Rough figures, taken from calculations and perturbed at random

[approximate HSE06] HfZrO4 in Pc, Zr monovacancy directly beside substitutional Si on the Hf site, an ordered alloy (remark: Si_Hf–v_Zr(0) can rearrange into a lower defect; the host may rearrange around Si_Hf–v_Zr(0); Si_Hf–v_Zr can rearrange into a lower defect; v_Zr(0) can rearrange into a lower defect; the host may rearrange around v_Zr(0); v_Zr can rearrange into a lower defect): E_B (neutral) = 1.15 eV
[approximate HSE06] zinc-blende GaAs, N occupying one As site paired with a vacant Ga site at nearest-neighbour distance (remark: v_Ga can rearrange into a lower defect): binding energy (Fermi level at the valence band's top) = 0.09 eV
[approximate HSE06] zinc-blende BAs, Be_B-V_B pair (remark: at or just beyond a band edge in HSE06): transition level below conduction band (+1/0) = 1.5 eV
[approximate r2SCAN] TiC, vacancy-mediated Au_Ti (V_Ti partner), rock-salt (remark: The search reached its limit of time before it had tried every likely hop, so a lower path is likelier than usual; The C atoms round a vacancy of Ti can bond to each other in many ways, of which a search meets only some): activation energy for migration (in all three dimensions) = 6.17 eV
[approximate r2SCAN] 4H-SiC, 0 state of Ar_i (remark: At the highest saddle the closed shell isn't the lowest electronic state): long-range migration barrier (within the (0 0 1) plane) = 2.19 eV
[approximate HSE06] zinc-blende AlAs, vacancy on the arsenic site next to a H_i interstitial: ε(0/-1) referenced to the valence band edge = 2.04 eV
[approximate HSE06] α-Al2O3, Zr occupying one Al site directly beside La at a site normally held by Al: binding energy of the +2 complex = -0.16 eV
[approximate HSE06] ferroelectric orthorhombic HfO2, F on O's site next to Y on Hf's site: pair binding energy (F_O(+1) + Y_Hf(-1) → F_O–Y_Hf(0)) = 0.69 eV